Task: estimate the ML-r2SCAN meta-GGA result for Al3CuZn2 [P4/mmm].
Answer: 400–700 nm absorption cross section per volume of a sphere in water in the small-particle limit 6.54 μm²/μm³